- ScIn3Cu6Ag3 [Pmm2]: ML-r²SCAN real part of the relative permittivity at 633 nm -11.5
- LaSc3Al6Ir3 [P6/mmm]: ML-r²SCAN C_abs/V of a small sphere in water (400–700 nm) 15.7 μm²/μm³
- fcc Pt (100) on fcc Rh (111): ML-r²SCAN+rVV10 closest atomic contact across the interface 2.64 Å
- PrAgZn [Pnma]: ML-r²SCAN (remark: 4f moments left out) magnetic moment per atom 0.001 μB/atom